{"compound": "trigonal ScMg4Y7", "space_group": "P3m1", "method": "ML-DFT (r2SCAN)", "reflectivity (633 nm) [%]": 55}
{"compound": "tetragonal La2Ga4ZnP3", "space_group": "P-4m2", "method": "ML-DFT (r2SCAN)", "reflectivity (633 nm) [%]": 55}
{"compound": "YZrIn4", "space_group": "Pmmm", "method": "ML-DFT (r2SCAN)", "reflectivity (633 nm) [%]": 56}
{"compound": "CuZr3", "space_group": "I4/mmm", "method": "ML-DFT (r2SCAN)", "reflectivity (633 nm) [%]": 63}
{"compound": "trigonal ZnIn9Cu4Ag3Bi3", "space_group": "P-3m1", "method": "ML-r²SCAN+rVV10", "reflectivity (633 nm) [%]": 78}
{"compound": "Ir2CuGa", "space_group": "P4/mmm", "method": "ML-DFT (r2SCAN)", "reflectivity (633 nm) [%]": 51}
{"compound": "orthorhombic PaPtGe", "space_group": "Imm2", "method": "ML-DFT (r2SCAN)", "reflectivity (633 nm) [%]": 50}
{"compound": "orthorhombic TmCoPd2", "space_group": "Cmcm", "method": "ML-DFT (r2SCAN)", "reflectivity (633 nm) [%]": 54}
{"compound": "hexagonal Zr5Bi3", "space_group": "P63/mcm", "method": "ML-DFT (r2SCAN)", "reflectivity (633 nm) [%]": 53}
{"compound": "Na7LiLa2Zn2", "space_group": "P213", "method": "ML-DFT (r2SCAN)", "reflectivity (633 nm) [%]": 72}
{"compound": "tetragonal Mg2TaIn3GaRu13", "space_group": "P4/mmm", "method": "ML-DFT (r2SCAN)", "reflectivity (633 nm) [%]": 64}
{"compound": "Pt3ZnO2", "space_group": "P4/mmm", "method": "ML-DFT (r2SCAN)", "reflectivity (633 nm) [%]": 55}
{"compound": "tetragonal NdCo4P2", "space_group": "P42/mnm", "method": "ML-DFT (r2SCAN)", "reflectivity (633 nm) [%]": 56}
{"compound": "rhombohedral Sc8As3PS3", "space_group": "R-3m", "method": "ML-DFT (r2SCAN)", "reflectivity (633 nm) [%]": 27}
{"compound": "orthorhombic La2PdGeZn4", "space_group": "Amm2", "method": "ML-DFT (r2SCAN)", "reflectivity (633 nm) [%]": 56}
{"compound": "tetragonal Zr2RhAg", "space_group": "P4/mmm", "method": "ML-DFT (r2SCAN)", "reflectivity (633 nm) [%]": 61}